Estimated by a model fitted to DFT

compound  symmetry  system  functional  remark  result
tetragonal SrTiO3  -  Na_Sr-Fe_i complex  ML-HSE06  shallow levels aren't counted  +3/+2 ionization level above the VBM 0.41 eV
wurtzite GaN  -  Sn on Ga's site next to interstitial Cl  surrogate HSE06  shallow levels aren't counted  transition level below conduction band (+1/0) 1.25 eV
θ-Al2O3  -  Au atom at an interstitial site [+3]  ML-predicted HSE06  -  activation energy for migration 1.24 eV
Cu2O  -  Ca_i^+2, cuprite  surrogate r2SCAN  -  rate-limiting migration barrier 0.33 eV
InGaZnO4  P2/m  Al_Zn-Ca_In complex, an ordered alloy  ML-estimated HSE06  -  binding energy (positive if they attract) (Al_Zn(+1) + Ca_In(-1) → Al_Zn–Ca_In(0)) 0.37 eV
orthorhombic Si2N2O  -  1NN complex of one Li atom in an interstitial position with W at a site normally held by Si  estimated HSE06  -  Fermi-level-dependent binding energy at mid-gap 0.43 eV
diamond  -  single N atom replacing C paired with interstitial Li at nearest-neighbour distance  ML-HSE06  -  binding energy for E_F pinned at the valence band's top -0.99 eV
hexagonal silicon carbide  P6$_{3}$mc  vanadium–vacancy pair moving on the Si sublattice, 4H, doubly positive  ML-r²SCAN  -  migration barrier 4.88 eV
Ge  Fd-3m  Ga migration by the interstitial mechanism, diamond-cubic, charge -1  ML-r2SCAN  -  migration barrier 0.85 eV
bulk hexagonal BN  -  complex of one In atom in place of a host B atom and the Ga_B substitutional defect at nearest-neighbour separation  surrogate HSE06  shallow levels aren't counted  transition level above valence band (-1/-2) 4.93 eV
HfZrO4  Pc  nearest-neighbour pair of the La_Hf substitutional defect and Lu on the Hf sublattice, an ordered alloy  ML-predicted HSE06  shallow levels aren't counted  +1/0 ionization level above the VBM 0.71 eV
zircon (ZrSiO4)  -  1NN complex of substitutional Li on the Zr site with one Al atom in place of a host Si atom  ML-HSE06  shallow levels aren't counted  ε(-1/-2) referenced to the valence band edge 1.39 eV
Si-I  -  Zn occupying one Si site directly beside the Al-on-Si substitution  ML-estimated HSE06  -  reaction energy gain for Al_Si(-1) + Zn_Si(+1) → Al_Si–Zn_Si(0) 1.16 eV
rhombohedral LaAlO3  R-3c  nearest-neighbour configuration of substitutional Si on the Al site and Zr at a site normally held by Al  ML-predicted HSE06  -  fixed-charge binding energy (q = +2) -0.02 eV
molybdenite (MoS2)  P63/mmc  I on S's site next to Lu on Mo's site  ML-HSE06  -  pair binding energy for a Fermi level at the valence band's top 0.48 eV
wurtzite ZnO  -  Ni-on-Zn substitution as a nearest neighbour of the Li_Zn substitutional defect  estimated HSE06  shallow levels aren't counted  ε(+1/0) above the valence band maximum 0.39 eV
zircon-type HfSiO4  -  H interstitial paired with an interstitial Co atom at nearest-neighbour distance  ML-HSE06  -  binding energy (positive if they attract) (between neutral defects) 3.23 eV
monoclinic HfO2  P21/c  1NN complex of one Nb atom in place of a host Hf atom with F at a site normally held by O  ML-estimated HSE06  shallow levels aren't counted  thermodynamic charge transition level (0/-2) from the valence band 5.67 eV
alpha-quartz GeO2  -  La in place of one Ge atom next to Ti replacing a Ge atom  ML-estimated HSE06  shallow levels aren't counted  E_C − ε(+1/0) 4.03 eV
beta-Si3N4  P63/m  C replacing a Si atom paired with I substituting for N  estimated HSE06  -  stabilization energy of the pair in C_Si(-2) + I_N(-2) → C_Si–I_N(-4) 3.55 eV
wurtzite AlN  P63mc  Sc on Al's site next to Zr on Al's site  estimated HSE06  -  association energy for Sc_Al(0) + Zr_Al(0) → Sc_Al–Zr_Al(0) 0.35 eV
rutile SnO2  -  C on O's site next to Nb on Sn's site  ML-estimated HSE06  -  binding energy for C_O(+6) + Nb_Sn(+1) → C_O–Nb_Sn(+7) -1.36 eV
zinc-blende BAs  -  0 state of Mo on interstitial sites  ML-estimated HSE06  -  migration barrier 2.64 eV
monoclinic ZrO2  -  Sr substituting for Zr directly beside the Ba-on-Zr substitution  estimated HSE06  -  binding energy for all-neutral constituents 1.54 eV